Estimates for ideal, clean interfaces

{"formula": "cubic FeCo (110)/tetragonal CuGaSe₂ (101)", "xc": "estimated r²SCAN+rVV10", "remark": "this method failed a lab check: work of separation", "work of separation [J/m²]": 1.92}
{"formula": "tetragonal HfSiS (001)/tetragonal Mo₅Si₃ (100)", "xc": "estimated r²SCAN+rVV10", "work of separation [J/m²]": 1.95}
{"formula": "hexagonal NbB₂ (0001)/cuprite Cu₂O (111)", "xc": "estimated r²SCAN+rVV10", "remark": "this method failed a lab check: work of separation", "work of separation [J/m²]": 4.1}
{"formula": "α-MoB (001)/δ-NbN (100)", "xc": "estimated r²SCAN+rVV10", "work of separation [J/m²]": 3.85}
{"formula": "cubic Fe (110)/trigonal Co₂AlSi₂ (0001)", "xc": "estimated r²SCAN+rVV10", "work of separation [J/m²]": 4.01}
{"formula": "TaN (101̄1) (P6̄2m)/rhombohedral InF₃ (101̄1)", "xc": "estimated r²SCAN+rVV10", "remark": "this method failed a lab check: work of separation", "work of separation [J/m²]": 2.48}
{"formula": "monoclinic NbAs₂ (201̄)/cubic LuMg (100)", "xc": "estimated r²SCAN+rVV10", "work of separation [J/m²]": 3.43}
{"formula": "fcc Pd (111)/bcc Nb (100)", "xc": "estimated r²SCAN+rVV10", "work of separation [J/m²]": 4.81}
{"formula": "Zr(0001) on B-ended ReB2(0001) (rhenium diboride structure)", "xc": "estimated r²SCAN+rVV10", "remark": "this method has passed no lab check, and failed one on pairs that react", "work of separation [J/m²]": 4.89}
{"formula": "P63/mmc Mg(10-11) on C2 Ni5Ge3(110)", "xc": "estimated r²SCAN+rVV10", "work of separation [J/m²]": 2.42}
{"formula": "Pb (111)/TiSi (210) (FeB type) stack", "xc": "estimated r²SCAN+rVV10", "remark": "this method has passed no lab check, and failed one on pairs that react", "work of separation [J/m²]": 1.17}
{"formula": "CrB-type TaB (010)/hexagonal La₁₀Si₈O₃ (101̄0)", "xc": "estimated r²SCAN+rVV10", "work of separation [J/m²]": 3.42}